Estimated by a model fitted to DFT

surrogate HSE06 run on ceria (CeO2) (space group Fm-3m), nearest-neighbour pair of a single N atom replacing O and W at a site normally held by Ce (remark: shallow levels aren't counted) finished: transition level for +6/+5 relative to the VBM = 1.05 eV
ML-estimated HSE06 run on zinc-blende CdTe (space group F-43m), first-neighbour pair formed by N on the Te sublattice and substitutional Br on the Te site finished: Fermi-level-dependent binding energy at the valence band's top = 0.38 eV